Crystal, Theory, Density [g/cm³]
"a-Ge-Y-Ti-O-N (cation ratio Ge:Y:Ti = 45:39:16, N/(N+O) = 0.32)", an ML model of a learned potential, 4.6
"a-As–Sb–Te (13 at.% As, 35 at.% Sb and 52 at.% Te)", an ML model of a learned potential, 5.9